Surrogate-model predictions

ML-estimated r2SCAN+rVV10 gives iron monosilicide (100) with a Bi₁₂GeO₂₀(100) overlayer a work of separation per unit area of 1.71 J/m2.
ML-estimated r2SCAN+rVV10 gives ScPt(110) with a Co₂MnAl(110) overlayer a work of separation per unit area of 3.28 J/m2.
ML-estimated r2SCAN+rVV10 predicts that ruthenium diantimonide (010) with an aluminum antimonide (110) overlayer has a work of separation per unit area of 1.38 J/m2.
ML-estimated r2SCAN+rVV10 predicts that Ta₂Se₃(10-1) with a lanthanum bismuthide (100) overlayer has a work of separation per unit area of 0.63 J/m2.
ML-estimated r2SCAN+rVV10 gives nickel monoboride (111) with a diplatinum silicide (101) overlayer a work of separation per unit area of 2.61 J/m2.
ML-estimated r2SCAN+rVV10 predicts that osmium monosilicide (110) with a tantalum tetratelluride (110) overlayer (remark: this method failed a lab check: work of separation) has a work of separation per unit area of 1.62 J/m2.
ML-estimated r2SCAN+rVV10 gives barium triselenide (001) with a Mo₃Ge(100) overlayer (remark: this method failed a lab check: work of separation) a work of separation per unit area of 2.56 J/m2.
ML-estimated r2SCAN+rVV10 predicts that gallium arsenide (100) with a LaMg(100) overlayer (remark: this method failed a lab check: work of separation) has a work of separation per unit area of 3.34 J/m2.